ScCoIrGa (F-43m) was studied in ML-r2SCAN meta-GGA, where its net magnetization equals 0.000 μB per atom. K8Tm4UPa3Sn12Te4 (P-1, #2) was studied in ML-r2SCAN+rVV10 (remark: 4f moments left out), where its net magnetization equals 0.001 μB per atom.